Approximate values from a learned model for known or invented materials (not calculations):

At the ML model of the study of adsorption in HSE06+D4 (starting from r2SCAN+rVV10's structures) level, MnSi (1 0 0) (P213, cubic) shows a H adsorption energy (HSE06+D4) of -0.27 eV.

At the ML model of the study of adsorption in HSE06 (starting from r2SCAN's structures) level, Mg2O6PY (1 3 0) (Cmcm, orthorhombic) shows a ΔE_ads(OH) at the HSE06 level of 1.42 eV.

According to an ML model of the study of adsorption in HSE06+D4 (starting from r2SCAN's structures), Cr2Cu2Mg21Nb7 (0 1 0) (Cm, monoclinic) has a N adsorption energy (HSE06+D4) of -1.95 eV.

According to ML-RPBE, Mg2PtSc (1 1 1) (F-43m, cubic) has a carbon adsorption energy calculated with the RPBE functional of 2.63 eV.

According to an ML model of the study of adsorption in HSE06+D4 (starting from r2SCAN's structures), CoO6SbZr (1 1 0) (P42nm, tetragonal) has a ΔE_ads(H2O) at the HSE06-D4 level of -1.35 eV.

According to an ML model of the study of adsorption in HSE06 (starting from r2SCAN's structures), Ca2Co (1 0 7) (I4/mmm, tetragonal) has a ΔE_ads(CO) at the HSE06 level of -1.79 eV.

According to ML-r²SCAN, AuK2NiO4 (0 1 0) (Amm2, orthorhombic) has a DFT-r2SCAN adsorption energy of atomic hydrogen of -0.89 eV.

According to ML-BEEF-vdW, on RPBE's structures, Al3HfSi (1 1 0) (I-4m2, tetragonal) has an E_ads(H) from BEEF-vdW of -0.30 eV.